ML-r2SCAN gives a (100) slab of Hg₄CdSe₅ in I4̄, No. 82 a γ_surf of 0.22 J/m².